Task: estimate the ML-r²SCAN result for SrLa5Al3 [P63/mcm].
Answer: compression modulus 37 GPa